Task: estimate the ML-r2SCAN with HSE06 band edges result for interstitial nitrogen (N_i) in GaN in P63mc (in the growth environment that most promotes this defect) (remark: further charges may be stable).
Answer: defect formation energy at the valence band maximum (q = 0) 5.7 eV

Q: What does ML-r2SCAN+rVV10 with HSE06 band edges give for a copper antisite on the oxygen site (Cu_O) in Cu7MgO8 in F-43m (in the growth environment that most promotes this defect) (remark: further charges may be stable)?
A: The defect formation energy at the valence band maximum (q = 0) is 2.3 eV.

Task: estimate the ML-r2SCAN with HSE06 band edges result for Sn on Bi's site in CaBi2Ta2O9 in Cmc21 (in the growth that favours it most) (remark: further charges may be stable).
Answer: defect formation energy at the valence band maximum (q = 0) 1.8 eV

Task: estimate the ML-r2SCAN with HSE06 band edges result for an aluminum-for-scandium substitution (Al_Sc) in Sc2O3 in C2/m (in the growth environment that most promotes this defect) (remark: further charges may be stable).
Answer: defect formation energy at the valence band maximum (q = 0) 0.6 eV

Task: estimate the ML-r2SCAN+rVV10 with HSE06 band edges result for a vanadium-for-gallium substitution in luzonite-type In0.25Ga0.75As (in the growth environment that most promotes this defect) (remark: further charges may be stable).
Answer: defect formation energy at the valence band maximum (q = 0) 1.3 eV

Task: estimate the ML-r2SCAN+rVV10 with HSE06 band edges result for a phosphorus-for-arsenic substitution (P_As) in LaAs2 in P21/c (in the growth environment that most promotes this defect) (remark: further charges may be stable).
Answer: defect formation energy at the valence band maximum (q = 0) 0.0 eV

Task: estimate the ML-r2SCAN with HSE06 band edges result for a missing sulfur atom (V_S) in Sc2S3 in R-3c (in the growth environment that most promotes this defect) (remark: further charges may be stable).
Answer: defect formation energy at the valence band maximum (q = 0) 2.2 eV

Task: estimate the ML-r2SCAN with HSE06 band edges result for a palladium-for-boron substitution (Pd_B) in LaBO3 in P21/m (in the growth environment that most promotes this defect) (remark: further charges may be stable).
Answer: defect formation energy at the valence band maximum (q = 0) 2.0 eV

Q: What does ML-r2SCAN with HSE06 band edges give for a magnesium antisite on the beryllium site (Mg_Be) in BeMg4S5 in I-4m2 (in the growth environment that most promotes this defect) (remark: further charges may be stable)?
A: The defect formation energy at the valence band maximum (q = 0) is -0.1 eV.

Q: What does ML-r2SCAN with HSE06 band edges give for a calcium antisite on the lutetium site (Ca_Lu) in Ag2LuYCa2S6 in P21/c (in the growth environment that most promotes this defect) (remark: further charges may be stable)?
A: The defect formation energy at the valence band maximum (q = 0) is 0.7 eV.

Q: What does ML-r2SCAN+rVV10 with HSE06 band edges give for a phosphorus-for-sulfur substitution (P_S) in ZrS3 in Cmcm (in the growth environment that most promotes this defect) (remark: further charges may be stable)?
A: The defect formation energy at the valence band maximum (q = 0) is 1.6 eV.

Task: estimate the ML-r2SCAN+rVV10 with HSE06 band edges result for an indium-for-cadmium substitution (In_Cd) in ordered Cd0.5Zn0.5Se in I-42d (in the growth environment that most promotes this defect) (remark: further charges may be stable).
Answer: defect formation energy at the valence band maximum (q = 0) 0.7 eV

Task: estimate the ML-r2SCAN with HSE06 band edges result for a chromium-for-scandium substitution (Cr_Sc) in Tl4Sc2O9 in P-4n2 (in the growth environment that most promotes this defect) (remark: further charges may be stable).
Answer: defect formation energy at the valence band maximum (q = 0) 0.8 eV

Q: What does ML-r2SCAN+rVV10 with HSE06 band edges give for a lithium-for-cadmium substitution (Li_Cd) in ordered Cd0.25Zn0.75Se in P-4m2 (in the growth environment that most promotes this defect) (remark: further charges may be stable)?
A: The defect formation energy at the valence band maximum (q = 0) is 0.9 eV.

Q: What does ML-r2SCAN with HSE06 band edges give for a missing sodium atom (V_Na) in Re2NaRbO8 in C2/m (in the growth environment that most promotes this defect) (remark: further charges may be stable)?
A: The defect formation energy at the valence band maximum (q = 0) is 2.3 eV.

Task: estimate the ML-r2SCAN with HSE06 band edges result for a samarium-for-yttrium substitution (Sm_Y) in yttrium gallium garnet (Ga5Y3O12) (in the growth environment that most promotes this defect) (remark: further charges may be stable).
Answer: defect formation energy at the valence band maximum (q = 0) 0.0 eV

Task: estimate the ML-r2SCAN+rVV10 with HSE06 band edges result for a carbon-for-arsenic substitution (C_As) in ordered AlSb0.75As0.25 in P-43m (in the growth environment that most promotes this defect) (remark: further charges may be stable).
Answer: defect formation energy at the valence band maximum (q = 0) 2.1 eV

Task: estimate the ML-r2SCAN with HSE06 band edges result for an oxygen-for-nitrogen substitution (O_N) in GaCa6N5 in P63/mcm (in the growth environment that most promotes this defect) (remark: further charges may be stable).
Answer: defect formation energy at the valence band maximum (q = 0) 0.3 eV

Task: estimate the ML-r2SCAN with HSE06 band edges result for hydrogen in an interstitial position (H_i) in GaHg2AgS4 in I-42m (in the growth environment that most promotes this defect) (remark: further charges may be stable).
Answer: defect formation energy at the valence band maximum (q = 0) 1.1 eV

Task: estimate the ML-r2SCAN+rVV10 with HSE06 band edges result for a fluorine-for-sulfur substitution (F_S) in SnCaS3 in Pnma (in the growth environment that most promotes this defect) (remark: further charges may be stable).
Answer: defect formation energy at the valence band maximum (q = 0) 1.2 eV

Task: estimate the ML-r2SCAN with HSE06 band edges result for interstitial oxygen (O_i) in ordered Hf0.75Ti0.25O2 in P1 (in the growth environment that most promotes this defect) (remark: further charges may be stable).
Answer: defect formation energy at the valence band maximum (q = 0) 2.8 eV

Task: estimate the ML-r2SCAN with HSE06 band edges result for Te on Sb's site in MgTa2Ir3Sb3 in Cc (in the growth that favours it most) (remark: further charges may be stable).
Answer: defect formation energy at the valence band maximum (q = 0) 1.8 eV

Q: What does ML-r2SCAN with HSE06 band edges give for a magnesium-for-indium substitution (Mg_In) in ordered In1.5Al0.5O3 in R-3 (in the growth environment that most promotes this defect) (remark: further charges may be stable)?
A: The defect formation energy at the valence band maximum (q = 0) is 1.8 eV.

Q: What does ML-r2SCAN+rVV10 with HSE06 band edges give for N on Te's site in Al2Te5 in C2/m (in the growth that favours it most) (remark: further charges may be stable)?
A: The defect formation energy at the valence band maximum (q = 0) is 2.7 eV.